Surrogate-model predictions

| Compound | Functional | Remark | Work of separation [J/m²] |
|---|---|---|---|
| Cmcm SrSn(111) on P6/mmm YSi2(10-11) | surrogate r²SCAN+rVV10 | - | 1.2 |
| Ir (111)/Si-ended RuSi (111) (caesium chloride type) | surrogate r²SCAN+rVV10 | this method has passed no lab check, and failed one on pairs that react | 4.3 |